Task: estimate the ML-r²SCAN+rVV10 result for Ba3P4(110) covered by tetragonal ZrO2(100) (remark: this method failed a lab check).
Answer: separation work 1.0 J/m2

Q: What does ML-r²SCAN+rVV10 give for Ge(100) covered by SrAg5(10-10) (remark: this method failed a lab check)?
A: The separation work is 1.8 J/m2.

Q: What does ML-r²SCAN+rVV10 give for NdS2(100) covered by Cu2ZnGeS4(001) (remark: this method failed a lab check)?
A: The separation work is 0.7 J/m2.

Task: estimate the ML-r²SCAN+rVV10 result for trigonal Si3N4(10-10) covered by InNbO4(110) (remark: this method failed a lab check).
Answer: separation work 2.7 J/m2

Task: estimate the ML-r²SCAN+rVV10 result for AgGaTe2(101) covered by NiSb2(110) (remark: this method failed a lab check).
Answer: separation work 0.8 J/m2

Q: What does ML-r²SCAN+rVV10 give for GeRh3(110) (Imma) covered by LaTaO4(100) (remark: this method failed a lab check)?
A: The separation work is 1.5 J/m2.

Task: estimate the ML-r²SCAN+rVV10 result for Ba2Nb2O7(110) (Fd-3m) covered by CuCl(110) (remark: this method failed a lab check).
Answer: separation work 0.6 J/m2

Q: What does ML-r²SCAN+rVV10 give for InNbO4(110) covered by Co2MnSi(110) (remark: this method failed a lab check)?
A: The separation work is 1.6 J/m2.